Estimates, from a fitted model

# ML-estimated band gap [electronvolts]; ML-estimated volume per atom [Å³]
YSr4B3Sb4O16, 3.49 14.5
Ba5Nd8Zn4O21, 4.52 15.1
K3Al3Ge7Se20, 2.40 27
Rb0.95Na0.05Br, 6.90 40
Li5BiI2O3, 3.31 18.4
La2Mg3Zn9Ga2O18, 3.48 12.3
GdTe2Tl, 1.02 34
Cu0.65In0.62Si0.385O0.4S1.6, 2.12 19.4
CsBaRbTe3, 1.42 44
NaV2Cl3O13, 2.86 14.3
CuIn0.69Ga0.31Se2 [I-42d], 1.14 23
Gd1.62Y0.38O3, 5.53 15.5
Zn0.91Mn0.09Ga2Se4, 2.41 24
ReBiSe3Br13, 1.60 33
Cu4SiSe4, 1.74 19.5
Sn0.3Ge0.7Se, 1.00 24
Tl2GeSe3, 1.40 29
CuInP1.92As0.08Te6, 0.80 29
Cs4Ge3B6O17, 5.51 14.5
Rb2ZnSb2O5, 3.38 19.2
LiH5C5S5N2, 2.46 14.3
KGeP, 1.27 26
Ta2Ag3AsSe11, 1.12 25
Ca(NH4)2, 4.85 9.1